Machine-learning estimates, not calculations

ML-r²SCAN+rVV10 gives a film of NiSi3P4(100) on KI(100) a work of interfacial separation of 0.32 J/m^2.

ML-r²SCAN+rVV10 gives a film of As(0001) on Nb3S4(11-20) a work of interfacial separation of 0.46 J/m^2.

ML-r²SCAN+rVV10 predicts that I4/mcm Ta2Si(112) on Pm-3m HfIr3(111) has a work of interfacial separation of 5.13 J/m^2.

ML-r²SCAN+rVV10 gives a film of AgCuS(100) on CsN3(100) a work of interfacial separation of 0.4 J/m^2.

ML-r²SCAN+rVV10 predicts that a film of Y2BiO2(101) on RuAl(111) has a work of interfacial separation of 2.44 J/m^2.

ML-r²SCAN+rVV10 predicts that F-43m InAs(111)A on Pnma SrCaSn(001) has a work of interfacial separation of 1.03 J/m^2.

ML-r²SCAN+rVV10 predicts that a film of Cu(111) on HfSi2(010) has a work of interfacial separation of 3.19 J/m^2.

ML-r²SCAN+rVV10 predicts that Cr(110) bonded to α-MoB-type WB(110) (remark: this method has passed no lab check, and failed one on pairs that react) has a work of separation (WoS) of 3.92 J/m^2.

ML-r²SCAN+rVV10 gives CuAu(101) bonded to Mo-ended rhombohedral MoB2-type MoB2(0001) (remark: this method has passed no lab check, and failed one on pairs that react) a work of separation (WoS) of 3.72 J/m^2.

ML-r²SCAN+rVV10 gives Ir(001) bonded to TaN-ended ε-Fe2N-type Ta2N(10−11) (remark: this method has passed no lab check, and failed one on pairs that react) a work of separation (WoS) of 4.33 J/m^2.

ML-r²SCAN+rVV10 predicts that a film of La10Si8O3(10-10) on YB12(111) has a work of interfacial separation of 3.1 J/m^2.

ML-r²SCAN+rVV10 gives a film of Ga(100) on Li2ZrF6(10-10) (remark: this method failed a lab check: work of separation) a work of interfacial separation of 0.27 J/m^2.